| Crystal | Symmetry | Theory | Estimated energy gap [eV] |
|---|---|---|---|
| ZnBe3O4 | I-42m | ML-HSE06 | 6.3 |
| Cs2Zn4B2Mo2S3O23 | Amm2 | ML-HSE06 | 5.1 |
| Na$_{2}$SbF$_{5}$ | C2/m | ML-HSE06 | 5.7 |
| CdGaF$_{5}$ | C2/c | ML-DD-r2SCANH with spin-orbit coupling | 9.7 |
| Cs$_{2}$Pt$_{3}$Se$_{4}$ | Fmmm | ML-HSEsol | 2.0 |
| Ba$_{4}$Fe$_{6}$GeSb$_{4}$ | C2/m | ML-HSE06 | 0.0 |
| BiCrO$_{3}$ | R3c | ML-HSE06 | 3.4 |
| Sc$_{2}$OI$_{3}$ | C2/m | ML-HSE06 | 1.2 |